Approximate values: calculated results with some random noise added.

The short answer is that the approximate r2SCAN (Ansatz, on VASP's structure) electron barrier height shift for Se_Si at the a-Ni0.50Si0.50/Si contact (plane 1, site 1, 4 Si neighbours, sample 3) is about -0.7 eV.
The table lists the approximate HSE E_CBM - E(−2/−4) for a Ca–Sr defect pair (Ca_Zr–Sr_Zr) in monoclinic zirconia (remark: the host may rearrange around Ca_Zr–Sr_Zr(-2)) as about 2.52 eV.
The approximate HSE functional places the E_bind (neutral defects, positive means attraction) for an Al–Pt defect pair (Al_Si–Pt_Si) in diamond cubic silicon at 1.3 eV.
Q: What is the approximate r²SCAN E_mig for 3D diffusion for S migration by the vacancy mechanism in SiC (F-43m, 3C, on Si's site, paired with a vacancy of Si, charge 0, unpaired electrons: 2)? A: 3.8 eV.
For the change in band lineup (In0.25Ga0.75As minus GaAs) of the N-on-As substitutional defect at the interface of In0.25Ga0.75As on (001)-oriented GaAs (sheet concentration of 0.78×10¹⁴ atoms/cm²), approximate r²SCAN yields 0.00 eV.
In approximate PBE0, the E_bind ((Al_Ga–V_Ga)^-3 formed from Al_Ga^0 + V_Ga^-3, positive means attraction) associated with an Al–vacancy defect pair (Al_Ga–V_Ga) in β-gallium oxide (C2/m, monoclinic) (remark: Al_Ga–v_Ga can rearrange into a lower defect; v_Ga can rearrange into a lower defect) is about 0.30 eV.
Entry for the interface of GaAs on Ge(001): approximate r²SCAN valence band offset Ev(GaAs) − Ev(Ge) = about -0.62 eV.
Method: approximate HSE; property: E_mig for 3D diffusion; structure: Ru interstitial migration in zinc blende aluminum arsenide (q = 0, unpaired electrons: 2); value: about 1.48 eV.
Checked the approximate r2SCAN (VASP, relaxed) dopant segregation energy referenced to the bulk for a-Ti0.50(Si,Ge)0.50/Si0.5Ge0.5 contact sample #13 with S_Ge at film site #1 (5 Ti + 1 Ge coordination) and got about -2.76 eV.
For a Be–P defect pair (Be_Ga–P_N) in wurtzite gallium nitride (remark: Be_Ga–P_N can rearrange into a lower defect), approximate HSE gives the E_bind (neutral defects, positive means attraction) as 0.94 eV.
Evaluating the E_bind ((Zr_Hf–V_O)^-1 formed from Zr_Hf^0 + V_O^-1, positive means attraction) for a Zr–vacancy defect pair (Zr_Hf–V_O) in baddeleyite-type hafnium oxide with approximate HSE gives -0.08 eV.
In the approximate HSE description of an interfacial Sc impurity occupying the Al, Ga or In site in the In0.5Al0.5As-on-In0.5Ga0.5As(001) heterostructure (sheet concentration of 1.44×10¹⁴ atoms/cm²), the energy with respect to the main interfacial site when substituting for gallium in the fourth atomic layer of In0.5Ga0.5As is about 0.0 eV.
With approximate r2SCAN with HSE06 band edges, the hole injection barrier for a film of LaZn5 on 3C-SiC (001) (remark: this method failed its lab check) is 1.71 eV.
We consider a vertical MgAl2S4/HfNI heterostructure of monolayers (remark: this method failed a lab check: barrier for holes), for which the approximate r2SCAN+rVV10 with HSE06 band edges valence band offset Ev(HfNI) − Ev(MgAl2S4) is 0.65 eV.
For trigonal BaMg2P2 (10-11) on top of cubic GeTe (100), the work per unit area to separate the interface into two free surfaces at the approximate r2SCAN+rVV10 level of theory is about 0.61 J/m².
What does approximate HSE06 (VASP, unrelaxed, k points: 2) give for the dopant segregation energy referenced to the bulk of As for Si in plane 5 (site 1, with 4 Si as neighbours) at a contact of amorphous Ti0.50Si0.50 on Si, sample 11? about -0.34 eV.
According to approximate r²SCAN, the work of separation W_sep without relaxation for crystalline WAlC2 on amorphous HfO2 with 4.5 O/nm² between them (remark: a learned potential made the glass) equals 3.5 J/m².
Next is Be substituting for Ge at the interface between GaAs and the Ge(110) substrate (sheet concentration of 1.46×10¹⁴ atoms/cm²), where approximate r²SCAN puts the energy difference ΔE for Ge-site substitution in bulk-like Ge, measured from the main interface site at about 0.11 eV.
